Estimated by a model fitted to DFT

Crystal, Symmetry, System, Functional, Result
silicon, -, one O atom in an interstitial position and the Lu-on-Si substitution on neighbouring sites, surrogate HSE06, pair binding energy for a Fermi level at the valence band's top 1.06 eV
Sc2O3, Ia-3, "iron migration by the interstitial mechanism, bixbyite, charge +2", estimated HSE06, long-range migration barrier 1.42 eV